Machine-learning estimates, not calculations

crystal	method	ideal work of separation [J/m2]
Pmc21 AlInN2(110) [wurtzite (10-10)] on Fm-3m NaCl(110)	ML-estimated r2SCAN+rVV10	1.18
copper aluminum ditelluride (110)/tetragonal germanium dioxide (100) interface	ML-estimated r2SCAN+rVV10	0.68